Properties predicted by machine learning for real and hypothetical materials:

Task: estimate the ML-r²SCAN+rVV10 with HSE06 band edges result for Fm-3m SrF2(110) on Pna21 LiB3O5(100).
Answer: barrier height for holes going from SrF2 to LiB3O5 -1.01 eV

Q: What does ML-HSE06 hybrid DFT give for SnSO4 (P4/nbm, tetragonal)?
A: The predicted bandgap is 4.56 eV.

Task: estimate the ML-HSE06 + spin-orbit coupling result for Si1−xGex (x = 0.15625)/AlAs1−xPx (x = 0.0625), coherently strained to (110)-oriented Ge (remark: this method failed a lab check).
Answer: barrier height for electrons going from Si0.84375Ge0.15625 to AlAs0.9375P0.0625 0.35 eV

Q: What does ML-r2SCAN meta-GGA give for PtAg9In2 (P4/mmm)?
A: The free-carrier plasma frequency is 6.68 eV.

Task: estimate the ML-r2SCAN meta-GGA result for Ta16Mn7 (I4/mmm).
Answer: predicted bandgap 0.00 eV

Q: What does ML-r²SCAN+rVV10 give for monolayer MoSe2 on Ca2N?
A: The energy per unit area to separate the interface into unrelaxed slabs is 1.55 J/m^2.

Task: estimate the ML model of a dielectric-dependent hybrid + spin-orbit coupling result for BaZrO3/Ba0.5Ca0.5Zr0.25Hf0.75O3, coherently strained to (001)-oriented Ba0.5Pb0.5HfO3 (remark: this method failed a lab check).
Answer: barrier height for holes going from BaZrO3 to Ba0.5Ca0.5Zr0.25Hf0.75O3 0.13 eV

Task: estimate the ML-r²SCAN+rVV10 result for a CaNb2O6(010) (Pbcn)/Lu2O3(100) (Ia-3) stack (remark: this method failed a lab check).
Answer: work of separation 1.79 J/m^2

Q: What does ML-r²SCAN with HSE06 band edges give for the YPt2/4H-SiC(000-1) interface (remark: this method failed a lab check)?
A: The Schottky barrier height for electrons is 1.08 eV.

Task: estimate the ML-r2SCAN meta-GGA result for CoOs2 (P-3m1, trigonal) (remark: without LO-TO splitting).
Answer: ω_max(Γ) 226 1/cm

Task: estimate the ML-r²SCAN+rVV10 result for (Ga2O3)0.333(ZrO2)0.667 glass (remark: a learned potential made the glass).
Answer: per-atom formation energy -2.91 eV per atom

Task: estimate the ML-r2SCAN meta-GGA result for LaSiO3F (P2_1/c, monoclinic).
Answer: predicted bandgap 5.38 eV

Q: What does ML-HSE06 hybrid DFT give for a neutral S vacancy in Cs2MnSiS4 (Pmn21) (S-rich)?
A: The formation enthalpy is 3.13 eV.

Task: estimate the ML-HSE06 hybrid DFT result for K6SrSi12Hg2Cl2O29 (P2_1/c, monoclinic).
Answer: predicted bandgap 4.71 eV

Q: What does ML-r²SCAN+rVV10 give for amorphous Hf49H41N10 at 2.274 g/cm³ (remark: a learned potential made the glass)?
A: The tensile modulus is 155 GPa.

Task: estimate the ML-r²SCAN+rVV10 result for Ba4PdP (C2/m).
Answer: formation energy -0.69 eV per atom